Surrogate-model predictions for known or invented materials (not calculations)

ML-r²SCAN+rVV10 with HSE06 band edges run on Ag(001) on Ca-ended CaZrO3(010) (orthorhombic perovskite structure) finished: barrier height Φ_Bn = 2.39 eV
ML-r²SCAN+rVV10 run on SiNH (Pmn21), (110) surface finished: surface energy = 0.59 J/m²
ML-r²SCAN+rVV10 run on DyH2 (110) [Fm-3m]/CdTe (110) [F-43m] interface (remark: this method failed a lab check) finished: ideal work of separation (W_sep) = 1.08 J/m²
ML-r2SCAN run on Ba2CrRuWO9 (P-6m2) finished: direction-averaged phonon thermal conductivity of the isotopically pure crystal at 300 K from the Boltzmann transport equation with r2SCAN = 4.1 W m⁻¹ K⁻¹
an ML model of the study of a defect (r²SCAN+rVV10, against HSE06's band edges) run on HgOsBr6 (C2/c), Na replacing Hg (remark: further charges may be stable) finished: ΔH_f of the defect at E_F = E_VBM + E_g/2 in its most favorable growth limit = 0.60 eV
ML-BEEF-vdW, on RPBE's structures run on CsMg2O2 (Pmmm), (103) surface finished: ΔE_ads of H* (DFT, BEEF-vdW) = -0.45 eV
ML-r²SCAN with HSE06's shift run on amorphous Ge76N10La9Ta5 oxide (remark: a learned potential made the glass; this method failed a lab check) finished: estimated band gap energy by the Tauc method = 4.75 eV
an ML model of a dielectric-dependent hybrid+SOC run on Sr0.5Ca0.5TiO3–LaSc0.5In0.5O3 heterointerface on a (001) LaSc0.5In0.5O3 substrate (remark: this method failed a lab check) finished: conduction-band offset (LaSc0.5In0.5O3 minus Sr0.5Ca0.5TiO3) = 2.71 eV
ML-r2SCAN run on V4HfSi3 (I4/mcm) finished: compression modulus = 175 GPa
ML-r2SCAN run on LaHoSiO4Te (Pbcm) finished: shear modulus = 55 GPa
ML-r2SCAN run on Mg2Al3CrS8 (R-3m), at 300 K finished: k_L (no isotope scattering) = 12.7 W m⁻¹ K⁻¹
ML-r²SCAN+rVV10 with HSE06 band edges run on Cu (001) on a Na2O (111) (antifluorite type) substrate finished: barrier height Φ_Bn = 2.47 eV
ML-r²SCAN+rVV10 run on K2Ag2Sn3Se5S (P3221), neutral S vacancy, S-rich finished: defect formation enthalpy ΔH_f = 1.92 eV
ML-r2SCAN run on Ti6Fe5Ir (Cmmm), neutral Fe vacancy, Fe-rich finished: defect formation enthalpy ΔH_f = 1.35 eV
ML-r2SCAN run on amorphous hafnium aluminum lanthanum oxide (Al/(Hf+Al+La) = 0.27, La/(Hf+Al+La) = 0.19) (remark: a learned potential made the glass) finished: static dielectric constant ε_0 = 17.8
ML-r²SCAN+rVV10 with HSE06 band edges run on HfZrO4 (001) [P-1] [baddeleyite (001)]/BaCO3 (001) [Pnma] interface finished: valence-band offset (HfZrO4 minus BaCO3) = -0.28 eV